Values estimated by a neural network for real and hypothetical materials.

formula	space group	case	functional	remark	result
CsAgBeCl4	P2_1/m	-	ML-r2SCAN+rVV10	-	me* 0.47 m_e
Sr3As4	Fdd2	substitutional silver impurity at the arsenic site (Ag_As), at the allowed chemical potentials that minimize its formation energy	ML-r2SCAN+rVV10 with HSE06 band edges	further charges may be stable	midgap formation energy 1.35 eV
YPrPt6	P4/mmm	-	ML-DFT (r2SCAN)	-	compression modulus 177 GPa
Ca3Al2Si3S12	Ia-3d	-	ML-hybrid DFT (HSE06)	-	high-frequency dielectric constant 5.23
Fm-3m TiC (100) on top of R-3m Th3N4 (0001)	-	-	ML-r2SCAN+rVV10 with HSE06 band edges	this method failed a lab check	ΦBn 1.14 eV
YAl11InBi7Mo4O41	P-1	-	ML-hybrid DFT (HSE06)	-	high-frequency dielectric constant 4.59
Cs6K3Rb3Ag9Bi7	Amm2	Ba on Ag's site	ML-r2SCAN with HSE06 band edges	further charges may be stable	donor level (0/1+) above Ev 1.29 eV
CdTe (001) with a WIr overlayer	-	-	ML-DFT (r2SCAN)	-	areal energy density of the interface 1.54 J/m²